Machine-learning estimates, not calculations

When Fm-3m ScAs(100) on P-3m1 Sb2Te(0001) is calculated with ML-estimated r2SCAN+rVV10, the interfacial work of separation is 0.54 J m⁻².
When Sn(100) on top of Fe(100) is calculated with ML-estimated r2SCAN+rVV10, the interfacial work of separation is 3.21 J m⁻².
When Cr5B3(001) on top of CdO(100) is calculated with ML-estimated r2SCAN+rVV10 (remark: this method failed a lab check: work of separation), the interfacial work of separation is 3.68 J m⁻².
When Fm-3m Rh(111) on P63/mcm Nb5N6(10-12) is calculated with ML-estimated r2SCAN+rVV10, the interfacial work of separation is 3.06 J m⁻².